These notes report only estimates from a machine-learned model of what the named methods would give, not calculations or measurements. Some random noise has been added.

For a complex of an interstitial B atom and interstitial Co at nearest-neighbour separation in rutile TiO2 (remark: all defects neutral), ML-predicted HSE06 gives the defect-pair binding energy as -0.94 eV.
Note on Br on the O sublattice as a nearest neighbour of Sn on the Ga sublattice in Ga2O3 (remark: all defects neutral): defect-pair binding energy with ML-predicted HSE06 is -0.2 eV.
[ML-predicted HSE06] The pairwise binding energy for the Au_i defect with a single Ta interstitial as its nearest neighbour in monoclinic ZrO2 (remark: all defects neutral) is about 1.7 eV.
For a system consisting of the nearest-neighbour pair of the Ba_C substitutional defect and interstitial C in diamond, the ML-predicted HSE06 complex binding energy (sum of the two neutral formation energies minus that of the neutral pair) is 2.8 eV.
For the pair binding strength (energy by which the neutral pair lies below its separate neutral constituents) of Ag occupying one Zn site directly beside one O atom in an interstitial position in ZnSe (F-43m), ML-predicted HSE06 yields 0.3 eV.
In this work, the neutral-pair binding energy (positive when the pair is more stable than its separate neutral parts) for ZnO (P63mc) containing B at an interstitial site and a single Br atom replacing O as nearest neighbours at the ML-predicted HSE06 level is -1.13 eV.
The ML-predicted HSE06 value of the pair binding strength (energy by which the neutral pair lies below its separate neutral constituents) for the V_Sn defect as a nearest neighbour of Ru on the Sn sublattice in SnO is 0.6 eV.
For a single Li atom replacing Zn directly beside Ag substituting for Zn in wurtzite ZnO, the complex binding energy (sum of the two neutral formation energies minus that of the neutral pair) expected from ML-predicted HSE06 is 0.1 eV.
ML-predicted HSE06 binding energy (energy released when two neutral defects form a neutral pair) for the first-neighbour pair formed by the Br_O substitutional defect and substitutional Cl on the O site in rock-salt MgO: -0.3 eV.
For the Ag_i defect paired with the Y_Si substitutional defect at nearest-neighbour distance in Si3N4, the pair binding energy (neutral charge states, negative if unbound) expected from ML-predicted HSE06 is about 4.7 eV.
ML-predicted HSE06 predicts the defect-pair binding energy for a single W interstitial and Bi on the Si sublattice on neighbouring sites in 4H-SiC (remark: all defects neutral) to be 0.7 eV.
When a complex of Be substituting for Al and C occupying one As site at nearest-neighbour separation in AlAs (F-43m) is treated with ML-predicted HSE06, the pair binding energy (neutral charge states, negative if unbound) is 0.3 eV.
For an interstitial Sc atom as a nearest neighbour of one Ru atom in an interstitial position in CdTe, the pair stabilization energy (energy saved by combining two neutral defects into a neutral complex) expected from ML-predicted HSE06 is 2.25 eV.
Question: For monolayer MoTe2 containing F on the Mo sublattice and a single Cr adatom as nearest neighbours (remark: all defects neutral), what is the binding energy in ML-predicted HSE06? Answer: 2.82 eV.
